amorphous Co78P13Ta3Cr6 was studied in ML-DFT (r2SCAN) (remark: a learned potential made the glass), where its density ρ equals 8.68 g/cc.
The (110) face of VB in I4$_{1}$/amd was studied in ML-DFT (r2SCAN), where its E$_{surf}$ equals 3.64 J m-2.
Within ML-hybrid DFT (HSE06), melt-quenched amorphous AsTeS (atomic ratio As:Te:S = 33:45:22) (remark: a learned potential made the glass) is found to have a predicted band gap excluding tail states of 1.57 eV.
Within ML-hybrid DFT (HSE06), $\mathrm{Cl_{O}}$ in Zr$_{2}$MgO$_{5}$ in P2$_{1}$/c (remark: further charges may be stable) is found to have an acceptor ionization energy (-1/0) of 5.25 eV.
The (101) face of In$_{3}$PbSe$_{4}$ in C2 was studied in ML-r2SCAN+rVV10, where its E$_{surf}$ equals 0.36 J m-2.
amorphous Si77Ca23 oxynitride with 45% N was studied in ML-DFT (r2SCAN) (remark: a learned potential made the glass), where its DC dielectric constant equals 8.4.
Within ML-r2SCAN+rVV10, the (100) face of AgCs$_{2}$SbF$_{6}$ in I4/m is found to have an IP of 5.29 eV.
Cu$_{2}$Ga$_{14}$Mg$_{16}$Ba$_{7}$Ge in Pmmn was studied in ML-DFT (r2SCAN), where its ρ(300 K) equals 67 μΩ cm.
Lu3Si5 on α-Ga2O3(0001) was studied in ML-r2SCAN with HSE06 band edges (remark: this method failed a lab check), where its Φ$_{Bn}$ equals -0.05 eV.
melt-quenched amorphous Ge$_{4}$As$_{3}$Te$_{3}$ was studied in ML-r2SCAN+rVV10 (remark: a learned potential made the glass), where its formation energy per atom equals 0.10 eV per atom.
the In$_{0.0625}$Al$_{0.25}$Ga$_{0.6875}$N/AlGaN (37.5% Al) interface on a (10−10) GaN substrate was studied in ML-HSE06 + spin-orbit coupling (remark: this method failed a lab check), where its valence band step from Al$_{0.375}$Ga$_{0.625}$N to In$_{0.0625}$Al$_{0.25}$Ga$_{0.6875}$N equals 0.11 eV.
P2$_{1}$/c La$_{2}$SiO$_{5}$(100) on a Fm-3m SrTe(100) substrate was studied in ML-r2SCAN+rVV10 (remark: this method failed a lab check), where its W$_{sep}$ equals 0.68 J m-2.